Machine-learning estimates, not calculations

Formula  Space group  System  Theory  Remark  Result
monoclinic ZrO2  -  C_i-Fe_i complex  ML-estimated HSE06  -  energy lowering upon pairing, C_i(-2) + Fe_i(0) → C_i–Fe_i(-2) 0.76 eV
β-Ga2O3  -  extra, interstitial Mn atom beside a H atom at an interstitial site  ML-estimated HSE06  -  binding energy (attraction positive) for H_i(+1) + Mn_i(0) → H_i–Mn_i(+1) 0.23 eV
monoclinic HfO2  -  first-neighbour pair formed by one Ta atom in place of a host Hf atom and the Sc_Hf substitutional defect  ML-predicted HSE06  -  binding energy when E_F lies at the conduction band's bottom -0.15 eV
quartz-type GeO2  -  Al on Ge's site next to Mg on Ge's site  estimated HSE06  -  binding energy of the pair in charge state -1 0.77 eV
zircon-type ZrSiO4  -  substitutional Mg on the Zr sublattice paired with interstitial Co  surrogate HSE06  -  neutral complex dissociation energy 8.67 eV
rhombohedral LaAlO3  -  silver on the aluminum site next to beryllium substituting for lanthanum  surrogate HSE06  -  binding energy for Ag_Al(+1) + Be_La(+1) → Ag_Al–Be_La(+2) 1.19 eV
InP  F-43m  vacancy-assisted Al on In sites (with V_In), q = -3, zinc-blende  estimated HSE06  -  energy barrier for diffusion (excluding formation) 2.27 eV
anatase TiO2  I41/amd  nearest-neighbour pair of Mg on the Ti sublattice and substitutional Ta on the Ti site  ML-predicted HSE06  -  neutral complex dissociation energy 2.49 eV
sinoite (Si2N2O)  -  Mg_Si-K_i complex  ML-estimated HSE06  shallow levels aren't counted  transition level above valence band (+1/0) 0.84 eV
diamond-cubic Si  Fd-3m, no. 227  migration of the vanadium interstitial, 1+ charge state  ML-predicted r2SCAN  -  migration barrier 1.19 eV
α-Al2O3  R-3c  Li occupying one Al site as a nearest neighbour of a vacant Al site  surrogate HSE06  -  energy gain upon Li_Al(+1) + v_Al(+2) → Li_Al–v_Al(+3) 0.45 eV
hexagonal La2O3  -  nearest-neighbor pair of an extra, interstitial nitrogen atom and an aluminum atom occupying a lanthanum site  ML-estimated HSE06  -  binding energy of the +2 complex 0.9 eV
2H-WSe2  -  complex of Zr substituting for W and a single Lu atom replacing W at nearest-neighbour separation  ML-estimated HSE06  -  complex binding energy, Lu_W(+1) + Zr_W(0) → Lu_W–Zr_W(+1) 0.79 eV
HfSiO4  -  Ar(i)(0), zircon-type  surrogate r2SCAN  -  energy barrier for diffusion (excluding formation) 0.14 eV
ceria (CeO2)  -  complex of Ce substituting for O and a Ta atom occupying a Ce site  ML-predicted HSE06  shallow levels aren't counted  thermodynamic charge transition level (0/-1) from the valence band 3.37 eV
bulk 2H-WS2  -  Fe in place of one W atom paired with a Na_i interstitial  ML-HSE06  -  binding energy with the Fermi level at the conduction band's bottom 1.03 eV